Estimates from a network trained on simulations for known or invented materials (not first-principles results):

Ni₂GeIn₃ (Cmmm) by ML-r2SCAN meta-GGA → atomisation energy per atom 3.48 eV per atom
Cu₄GeSi₇ (I2₁2₁2₁) by ML-r2SCAN meta-GGA → first moment of the normalized phonon density of states 248 cm^-1
Sr₂PdO₂Se₂ (C2/m) by ML-r2SCAN meta-GGA → maximum polar-mode LO frequency ω_LO 615 cm^-1
Sr4SbAsIF (C2/c) by ML-r2SCAN shifted to the HSE06 gap → 589 nm absorption coefficient due to k-conserving transitions 3.5 per μm
ScZr₂Ni (Cmcm) by ML-r2SCAN meta-GGA → highest plasma frequency ω_p in any direction 3.29 eV
CdZnGe₂As₄ (I4̄2m) by ML-r2SCAN meta-GGA → vibrational Helmholtz free energy at 298 K -27 meV per atom
BaV₂O₆ (barium metavanadate) (P1̄) by ML-r2SCAN+U and HSE06 → maximum polar-mode LO frequency ω_LO 1021 cm^-1
YRh3PtB (P6/mmm) by ML-r2SCAN meta-GGA → solar-weighted absorptance of an optically thick sample 36.4 %
Mn₄AuZnC₂ (P6̄m2) by ML-r2SCAN meta-GGA → Fermi velocity v_F (rms) 2.88 ×10⁵ m/s
RuSe₃ (I4/mmm) by ML-r2SCAN meta-GGA → electrical resistivity times electron mean free path (ρ·λ) for transport along the best axis 14.7 ×10⁻¹⁶ Ω m²
SrCaMg6 (Amm2) by ML-r2SCAN meta-GGA → absorption cross section per unit volume of a small sphere in water from 700 to 1350 nm 2.47 μm²/μm³
CaGa2Bi2O7 (R32) by ML-r2SCAN meta-GGA → maximum effective transverse piezoelectric coefficient e_31,f 0.239 C/m2
P31c Si3N4(10-10) on P21/m HfSe3(001) by ML-r2SCAN+rVV10 → smallest cross-interface atomic separation 2.42 Å
NdBi2O4I (P4/mmm), N on O's site, in the growth that favours it most by ML-r2SCAN with HSE06 band edges (remark: further charges may be stable) → formation energy at the VBM for charge state -1 4.41 eV
Li₂ZnTiO₄ (Pmn2₁) by ML-r2SCAN meta-GGA → pressure coefficient of the band gap dE_g/dP 22 meV/GPa
NaAcVN₃ (Cmcm) by ML-r2SCAN+SOC → spin-orbit-induced spin splitting in the conduction band 0.0 meV
Mg₃Zr₁₅Pb₂ (Cmmm) by ML-r2SCAN meta-GGA → Fermi velocity v_F (rms) 2.14 ×10⁵ m/s
Si₁₀H₁₄NO₅As (P2₁) by ML-r2SCAN+rVV10 → ΔE to next CB 0.02 eV
Na3Bi3ZrS8 (R-3m) by ML-r2SCAN+rVV10 → in-plane (ab) hole effective mass 0.68 m_e
NaScGa₄S₈ (Fddd), interstitial H atom (Hᵢ), in the growth that favours it most by ML-r2SCAN with HSE06 band edges (remark: further charges may be stable) → formation energy at the VBM for charge state -1 3.94 eV
Ni₄Zn₃Sn₂ (P3̄m1) by ML-r2SCAN meta-GGA → ε″ (interband, 1.25 eV) 9.2
LuCdAsSe (Cc), at 300 K by ML-r2SCAN+rVV10 → lattice thermal conductivity κ_l in the c direction 2.24 W/mK
C₅H₆CdBr₃N₃O₂ (C2/c) by ML-r2SCAN+SOC → E_g (r2SCAN+SOC) 2.36 eV
SrCa₂Pd (Pnma) by ML-r2SCAN meta-GGA → atomisation energy per atom 2.90 eV per atom